ML-r2SCAN+rVV10 predicts that orthorhombic SnGe$_3$Se$_4$ (Pmn2$_1$, orthorhombic) has a hole eff. mass of 0.38 m0.
ML-r2SCAN+rVV10 predicts that monoclinic Cs$_2$Ag$_2$CdBr$_6$ (cesium silver cadmium bromide) (C2/m, monoclinic) has a hole eff. mass of 1.53 m0.
ML-r²SCAN predicts that monoclinic LuLaO$_3$ (lutetium lanthanum oxide) (C2/c, monoclinic) has a hole eff. mass of 2.74 m0.
ML-r²SCAN predicts that Mn2Te2O5Br2 (P-4) has a hole eff. mass of 11.1 m0.